Surrogate-model predictions for possibly hypothetical materials (not simulated directly)

We ran an ML model of a learned potential on a-Si0.85Ti0.15O1.634N0.244 and found that its ρ is 2.5 g/cm³.

When an amorphous SiO2–HfO2 dielectric stack incorporating a layer of In–P–O with cation fractions of 50% In and 50% P is calculated with ML-r2SCAN (remark: a learned potential made the glass; this method failed a lab check; the HfO2 is largely crystalline), the threshold-voltage change (ΔV_TH) is -0.26 V.

We ran ML-HSE06 on Mg7Hg4Te2Se3S6 (space group Cmc21) and found that its predicted band-gap energy is 2.0 eV.

We ran ML-HSE06 with spin–orbit coupling on Si1−xGex (x = 0.78125)/Si0.625Ge0.25Sn0.125, strained to Si0.75Ge0.25 (001) (remark: this method failed a lab check) and found that its CBM of Si0.625Ge0.25Sn0.125 relative to Si0.21875Ge0.78125 is -0.2 eV.

We ran ML-r2SCAN+U on Nd2V3ZnO15 (space group Pnma) (remark: without LO-TO splitting) and found that its highest phonon wavenumber at q = 0 (without LO–TO splitting) is 1192 cm-1.

When trigonal SiO2 (01-11) covered by rhombohedral NiS (02-21) is calculated with ML-r2SCAN+rVV10 with HSE06 band edges (remark: this method failed a lab check), the electron Schottky barrier is 4.2 eV.

We ran ML-r2SCAN on the (101) surface of CsKGeO3 (space group Fmm2) and found that its surface energy is 0.4 J m-2.

We ran ML-r2SCAN on Sc2NiCu (space group P4/mmm) and found that its ΔH_f is -0.4 eV per atom.